None of the values below was calculated or measured; each is a machine-learned estimate of what the named method would yield. Some random noise has been added.

At the surrogate r²SCAN level, the relaxed separation energy per unit area for an interface holding 2.8 B atoms per square nanometre between Ru(0001) and X1 oxyorthosilicate-type La2SiO5(-101) (remark: not checked against measurements) is 0.87 J m-2.
For Ce(111)/delafossite-type PtCoO2(11-20) with an amount of S equivalent to 1.11 ML between film and substrate (remark: this method has passed no lab check, and failed one on pairs that react), the surrogate r²SCAN+rVV10 work of separation after relaxation is about 3.2 J m-2.
Modelling N-ended TaN(0001) (tungsten carbide type) coated with Cr(110), with Mg at a coverage of 0.46 ML at the boundary (remark: not checked against measurements) with surrogate r²SCAN, one finds that the film-substrate work of separation (including relaxation, with the impurity remaining on the surface where it is more stable) is about 1.95 J m-2.
Our surrogate r²SCAN+rVV10 estimate of the separation energy per unit area (after relaxation, impurity kept on the side that minimizes the energy) for an overlayer of Cr(110) on rhombohedral oxyfluoride-type YOF(0001) with 6.0 atoms/nm² of S at the buried interface (remark: this method failed a lab check: a work of adhesion's change between two substrates) is 0.21 J m-2.
For the Bi(0001)/MnP-type NiSi(011) interface after the addition of Cl at 1.29 monolayer coverage (remark: not checked against measurements), the surrogate r²SCAN relaxed separation energy per unit area is 0.1 J m-2.
Q: What is the surrogate r²SCAN relaxed separation work for Ni(001) on N-ended TaN(11-21) (ε-TaN type) with 3/4 ML of Ti where the two meet (remark: not checked against measurements)? A: 4.3 J m-2.
Next is a layer of Pb(001) on a substrate of Fe2P-type Pd2Si(10-11) with 1.3e15 atoms/cm² of Mn sandwiched between them (remark: this method has passed no lab check, and failed one on pairs that react), where surrogate r²SCAN+rVV10 puts the work of separation (relaxed, with the impurity staying on whichever surface gives the lower energy) at 2.3 J m-2.
Surrogate r²SCAN puts the relaxed separation work (lower of the values for leaving the impurity on the film or on the substrate) for a film of Au(111) on FeB-type TiSi(001) with Al at 0.29 monolayer coverage at the interface (remark: not checked against measurements) at about 2.1 J m-2.
The work of separation (relaxed, with the impurity staying on whichever surface gives the lower energy) that surrogate r²SCAN+rVV10 assigns to zircon-type ZrSiO4(101) coated with Ni(111), with H at an areal density of 1.7 nm^-2 at the boundary (remark: this method failed a lab check: a work of adhesion's change between two substrates) is about 1.4 J m-2.
The work of separation (relaxed, with the impurity staying on whichever surface gives the lower energy) that surrogate r²SCAN assigns to Sn(100) deposited over 1.1e15 C atoms per square centimetre on B-ended aluminium diboride-type ScB2(11-21) (remark: not checked against measurements) is about 0.11 J m-2.
The work of separation (relaxed, with the impurity staying on whichever surface gives the lower energy) that surrogate r²SCAN assigns to TiAl(101)/TaN-ended ε-Fe2N-type Ta2N(11-21) with 8.8 atoms of C per square nanometre between film and substrate (remark: not checked against measurements) is about 3.71 J m-2.
If surrogate r²SCAN+rVV10 is used for the Sn(100)-on-spinel-type ZnAl2O4(001) interface carrying an amount of N equivalent to 1.00 ML (remark: this method failed a lab check: a work of adhesion's change between two substrates), the resulting work of adhesion (energy per area to part the interface into relaxed surfaces, leaving the impurity where the energy is lower) is 0.73 J m-2.
When Au(111)/rock salt-type SrO(001) with C impurities at 6.1e14 cm⁻² between film and substrate (remark: not checked against measurements) is treated with surrogate r²SCAN, the work of adhesion (energy per area to part the interface into relaxed surfaces, leaving the impurity where the energy is lower) is 0.08 J m-2.
